Properties predicted by machine learning for possibly hypothetical materials (not first-principles results).

| compound | symmetry | theory | VBM depth below vacuum [eV] |
|---|---|---|---|
| hexagonal HfAsH(11-22) slab | P-6m2 | ML-DFT (r2SCAN) | 4.57 |
| tetragonal Hf2ZrO6(110) slab | P4_2/mnm | ML-DFT (r2SCAN) | 7.48 |